Output of a DFT surrogate for known or invented materials:

When a SiGe (84.375% Ge)/Ge heterostructure (substrate: Si(110)) is calculated with ML-HSE06 with spin–orbit coupling (remark: this method failed a lab check), the hole barrier from the first layer into the second is -0.18 eV. When melt-quenched amorphous 53.9SiO₂·19.8Al₂O₃·26.3MgO is calculated with ML-HSE06 (remark: a learned potential made the glass), the predicted gap with tail states is 5.45 eV.